Estimates, from a fitted model

For each compound: ML-estimated static dielectric constant; ML-estimated enthalpy of formation ΔH_f [eV/atom]; ML-estimated bulk modulus K [GPa]; ML-estimated thermal conductivity κ [W/m·K]; ML-estimated temperature of fusion [K]
Sb<sub>2</sub>Te<sub>3</sub>I<sub>6</sub>, 23 -0.19 15.7 0.50 552
BaTa1.8Nb0.2Bi2O9, 290 -2.53 105 1.4 1617
Cd<sub>2</sub>GaBr<sub>7</sub>, 7.0 -1.06 15.4 0.66 604
Rb2Ta3Cd2Bi3O15, 65 -2.14 91 1.0 1417
BaZr<sub>0.998</sub>Bi<sub>0.002</sub>O<sub>3</sub>, 48 -3.69 156 7.2 2945
Tb<sub>2</sub>FeS<sub>4</sub>, 15 -1.81 78 1.6 1773
Li<sub>2</sub>InBe<sub>2</sub>V<sub>5</sub>O<sub>17</sub>, 9 -2.42 59 2.3 1161
K<sub>5</sub>B<sub>19</sub>O<sub>31</sub>, 4.8 -2.67 32.9 4.0 963
Sc<sub>3</sub>AgMo<sub>8</sub>O<sub>21</sub>, 16 -2.41 167 4.5 1657
Ba<sub>2</sub>Ho<sub>0.8</sub>Yb<sub>0.2</sub>NbCe<sub>0.018</sub>O<sub>6.04</sub>, 39 -3.47 144 2.7 2609
Na<sub>3</sub>FeV<sub>2</sub>O<sub>8</sub>, 11 -2.25 73 2.5 1209